Compound & Symmetry & Functional & Result \\
\hline
triclinic Se$_3$H$_{20}$Cl$_2$I$_2$O$_5$Si & P$\bar{1}$ & ML-r2SCAN+rVV10 shifted to the HSE06 gap & predicted E$_{onset}$ − E$_g$ 0.123 eV \\
triclinic AuCuK$_2$Br$_6$ & P$\bar{1}$ & ML-r2SCAN + spin-orbit coupling & E$_g$ (r2SCAN+SOC) 0.38 eV \\
orthorhombic Rh$_5$Sc$_2$Sb & Pbam & ML-r²SCAN & interband imaginary permittivity ε″ at 1 eV 32.2 \\
tetragonal Ga$_3$InPt$_4$La$_2$ & P$\bar{4}$m2 & ML-r²SCAN & imaginary part of the dielectric function at 633 nm 12.8 \\
Sr7Tm7TaTlF40 & P21/c & ML-r2SCAN shifted to the HSE06 gap & optical birefringence (λ → ∞) 0.0155 \\
orthorhombic SnAuCu$_2$ & Fmmm & ML-r²SCAN & reflectivity for light of wavelength 650 nm 71.7 % \\
hexagonal Na$_3$Y$_3$Al$_4$O$_{12}$ & P6$_3$mc & ML-r²SCAN & polaronic electron mass 0.99 mₑ \\
orthorhombic CaCo$_2$F$_5$ & Cmcm & ML-r²SCAN & magnetic moment 0.000 Bohr magnetons per atom \\